| Crystal | Symmetry | System | Method | Remark | Acceptor ionization energy (0/1-) [eV] |
|---|---|---|---|---|---|
| ZnAlON | Pmc21 | Dy on Zn's site | ML-HSE06 | further charges may be stable; 4f levels left out | 3.62 |
| monoclinic NpTi15SnO35 | Cm | point defect Np_O | ML-HSE06 | further charges may be stable | 3.11 |
| TlAsS4 | I-4 | S on Tl's site | ML-r²SCAN with HSE06 band edges | further charges may be stable | 1.07 |
| Ge7Si25 | P1 | B on Ge's site | ML-r²SCAN with HSE06 band edges | further charges may be stable | 0.02 |
| AlZn2InGa2O8 | Cmmm | Ga on In's site | ML-HSE06 | further charges may be stable | 3.86 |
| orthorhombic CsGaH4 | Pnma | point defect Vac_H | ML-HSE06 | further charges may be stable | 4.49 |
| monoclinic K2Ba6Si4O15 | P2/c | point defect Vac_Ba | ML-HSE06 | further charges may be stable | 0.74 |
| thoreaulite (SnTa2O6) | - | point defect N_O | ML-r²SCAN with HSE06 band edges | further charges may be stable | 0.50 |
| CuAlO2 | P63/mmc | F on O's site | ML-HSE06 | further charges may be stable | 3.34 |
| hexagonal Ba3(BO3)As | P63/mmc | point defect Ge_As | ML-HSE06 | further charges may be stable | 1.12 |
| triclinic CuCdCl4·4H2O | P-1 | point defect Vac_O | ML-r²SCAN with HSE06 band edges | further charges may be stable | 3.04 |
| K2Pb(CO3)2 | R-3m | Mg on Pb's site | ML-r²SCAN with HSE06 band edges | further charges may be stable | 4.45 |
| orthorhombic Ga2AlN3 | Imm2 | point defect Mg_Ga | ML-r²SCAN with HSE06 band edges | further charges may be stable | 0.63 |
| Ca2SiO4 | Pnma | N on O's site | ML-HSE06 | further charges may be stable | 2.82 |
| Mg3BN3 | P63/mmc | Si on B's site | ML-r²SCAN with HSE06 band edges | further charges may be stable | 1.42 |
| monoclinic Al5P3Te3 | Cc | point defect C_P | ML-HSE06 | further charges may be stable | 0.08 |